Machine-learning estimates, not calculations

ML-HSE06 run on monoclinic HfO2, interstitial Co next to interstitial Li (remark: shallow levels aren't counted) finished: CBM-referenced depth of ε(+4/+3) = 4.49 eV